Machine-learning estimates, not calculations

At the estimated HSE06 level, interstitial carbon beside carbon replacing a zirconium atom in monoclinic ZrO2 shows a binding energy for C_Zr(0) + C_i(+2) → C_Zr–C_i(+2) of 3.95 eV.
At the ML-estimated HSE06 level, Ge on the Zr sublattice with the C_Hf substitutional defect as its nearest neighbour in HfZrO4 (space group Pc) (an ordered alloy) shows an energy gain upon C_Hf(+2) + Ge_Zr(+1) → C_Hf–Ge_Zr(+3) of 0.78 eV.
According to estimated r2SCAN, N_O + V_O complex [+3] in quartz-type GeO2 has a migration barrier of 2.52 eV.
At the ML-estimated r2SCAN level, W in interstitial configuration [+6] in In2O3 (space group Ia-3) (bixbyite) shows a migration energy of 1.8 eV.